Surrogate-model predictions

ML-predicted HSE06 run on 4H-silicon carbide, pair made of Cl replacing Si and S replacing C (ClSi–SC) finished: E_bind (Cl_Si^× + S_C^•• -> (Cl_Si-S_C)^••, energy cost of separating the pair) = 1.42 eV
ML-HSE06 run on ferroelectric orthorhombic hafnium oxide, pair made of Si replacing O and a vanadium interstitial finished: E_bind (Si_O^× + vanadium_i^•• -> (Si_O-vanadium_i)^••, energy cost of separating the pair) = 1.39 eV
ML-HSE06 run on monoclinic zirconia, pair made of S replacing O and a N interstitial (S_O–N_i) finished: E_bind (neutral pair from neutral constituents, energy cost of separating the pair) = 0.51 eV
surrogate HSE06 run on alpha-gallium nitride, pair made of Te replacing N and a F interstitial (Te_N–F_i) finished: E_bind (Te_N^•• + F_i^• -> (Te_N-F_i)^•••, energy cost of separating the pair) = 0.94 eV
estimated HSE06 run on corundum (alumina), pair made of Y replacing Al and a Ni interstitial (Y_Al–Ni_i) finished: E_bind (Fermi level in the middle of the gap, energy cost of separating the pair) = 0.21 eV